# Learned estimates of DFT results for materials that may not exist (not calculations)

When Mn2Bi3 (space group C2/m) is calculated with ML-DFT-r2SCAN, the modulus of elasticity in shear is 16 GPa. When Ta4Au (space group Fmmm) is calculated with ML-DFT-r2SCAN, the predicted energy band gap is 0.0 eV. When the neutral point defect v_N in Ge2AlO2N (space group Cmc21) (in the nitrogen-rich limit) is calculated with ML-DFT-r2SCAN, the formation enthalpy is 4.9 eV. We ran ML-DFT-r2SCAN on Y4Mg3Ag10 (space group Cmce) and found that its Drude plasma energy ħΩ_p is 3.3 eV. When Te in Cu at 700 K is calculated with ML-DFT-r2SCAN, the segregation free energy at grain boundaries (ΔF_seg) is -0.9 eV. When dilute-limit N incorporation in copper (space group Fm-3m) is calculated with ML-DFT-r2SCAN, the heat of solution with respect to the pure elemental solute is 2.0 eV. We ran ML-r2SCAN+U on NiSc2SbO6 (space group P63/m) and found that its predicted energy band gap is 0.7 eV. When the (2-1-12) surface of K2Ca2SnMo3S17 (space group P31m) is calculated with ML-DFT-r2SCAN, the specific surface energy is 0.2 J/m2. When the (201) ordered Zr0.25Hf0.75B surface (space group C2/m) is calculated with ML-DFT-r2SCAN, the vacuum work function is 3.8 eV. When LiSc5Mo6Au2N10 (space group P-3m1) is calculated with ML-DFT-r2SCAN, the predicted energy band gap is 0.0 eV. We ran ML-DD-r2SCANH with spin-orbit coupling on AgMgInSe3 (space group Cm) and found that its predicted energy band gap is 1.5 eV. When Cs4AuI3 (space group Im-3m) is calculated with ML-r2SCAN+rVV10, the heat of formation is -1.4 eV/atom.